{"compound": "amorphous Ta85H7Si8 at 2.146 g/cm³", "method": "ML-r²SCAN+rVV10", "remark": "a learned potential made the glass", "ΔEf [eV per atom]": 0.14}
{"compound": "film of TaN on Ge(001)", "method": "ML-r²SCAN with HSE06 band edges", "remark": "this method failed a lab check", "electron injection barrier [eV]": 0.71}
{"compound": "Cs3Y2BiO6", "space_group": "C2/m, No. 12", "method": "ML-r²SCAN", "hole effective mass [mₑ]": 2.36}
{"compound": "film of Ni3B on GaN(0001)", "method": "ML-r²SCAN with HSE06 band edges", "remark": "this method failed a lab check", "electron injection barrier [eV]": 1.27}
{"compound": "La2Pt4GeP3", "space_group": "P-4m2, No. 115", "method": "ML-r²SCAN", "estimated Eg [eV]": 0.00}
{"compound": "Rb2La2Ta2O9", "space_group": "P4/mmm, No. 123", "system": "(001) slab, from the bulk band edges", "method": "ML-r²SCAN", "ionization energy [eV]": 4.15}
{"compound": "Sn3Se2I2", "space_group": "C2/m, No. 12", "method": "ML-r²SCAN+rVV10", "estimated Eg [eV]": 0.78}
{"compound": "Mg4Cu7AgTe8", "space_group": "R-3, No. 148", "method": "ML-r²SCAN", "compression modulus [GPa]": 57}